# Properties predicted by machine learning (not calculations)

With ML-r2SCAN, we obtain for K3CrO4Cl (#129) a mean electron mass of 8.8 electron masses.
Calculations on ZnSiTeO6 (#102) with ML-r2SCAN yield a mean electron mass of 0.35 electron masses.
With ML-r2SCAN+rVV10, we obtain for C12H6KF4O2Se (P21/m) a mean electron mass of 4.3 electron masses.
With ML-r2SCAN, we obtain for Sr2ZnAg4F16 (#14) a mean electron mass of 12.5 electron masses.
With ML-r2SCAN, we obtain for FrBa2OsO5 (#71) a mean electron mass of 1.87 electron masses.
Calculations on TlScMo2O8 (Pnma) with ML-r2SCAN yield a mean electron mass of 2.32 electron masses.
Calculations on Am3Hf3SnBiO14 (P21) with ML-r2SCAN yield a mean electron mass of 22.5 electron masses.
Calculations on SrLaS2F (P4/nmm) with ML-r2SCAN yield a mean electron mass of 0.45 electron masses.
Calculations on Fr5Al2Fe2IBr16 (#74) with ML-r2SCAN+rVV10 yield a mean electron mass of 12.6 electron masses.
Calculations on Y8Al7RhO24 (#2) with ML-r2SCAN yield a mean electron mass of 5.9 electron masses.
With ML-r2SCAN, we obtain for Ra2CdF6 (#71) a mean electron mass of 0.55 electron masses.
Calculations on Si2H4O (#14) with ML-r2SCAN+rVV10 yield a mean electron mass of 1.08 electron masses.
Calculations on NaLa2AgO2Se2 (#115) with ML-r2SCAN yield a mean electron mass of 0.38 electron masses.
With ML-r2SCAN, we obtain for Cs5Rb15H16I3Br (#11) a mean electron mass of 0.68 electron masses.
Calculations on Cs2CeO3 (Cmc21) with ML-r2SCAN+U yield a mean electron mass of 35 electron masses.
With ML-r2SCAN+U+rVV10, we obtain for Cs2NaVBr6 (#129) a mean electron mass of 12.3 electron masses.
With ML-r2SCAN+rVV10, we obtain for KSrCuBr4 (#11) a mean electron mass of 0.37 electron masses.
Calculations on Li2ZnO2 (#194) with ML-r2SCAN+rVV10 yield a mean electron mass of 0.40 electron masses.
Calculations on TlSn2VF8 (#2) with ML-r2SCAN+U yield a mean electron mass of 22.3 electron masses.
Calculations on Mn2SeTe (R3m) with ML-r2SCAN+rVV10 yield a mean electron mass of 1.95 electron masses.
Calculations on C12H6Cl4O2S2 (#14) with ML-r2SCAN+rVV10 yield a mean electron mass of 4.3 electron masses.
Calculations on C14H16N4Cl2Si (#2) with ML-r2SCAN+rVV10 yield a mean electron mass of 6.6 electron masses.
Calculations on Ni2HTeO6 (#1) with ML-r2SCAN+U yield a mean electron mass of 3.9 electron masses.
With ML-r2SCAN+rVV10, we obtain for Cs9K21Nb3Te3As13 (P1) a mean electron mass of 1.84 electron masses.